Surrogate-model predictions for real and hypothetical materials (not simulated directly).

crystal  space group  functional  result
Th3Pt3Sn4  I-43d  ML-r²SCAN  plasma frequency 1.8 eV
As9 Ca4 Mg5 Rh15 Sr4  Cmcm, #63  ML-r²SCAN  plasma energy in r2SCAN 2.4 eV
Ni2AsSe2  P63/mmc  ML-r2SCAN+rVV10  plasma frequency 3.6 eV
OsRh2Pt  I4/mmm  ML-r²SCAN  plasma frequency 7.1 eV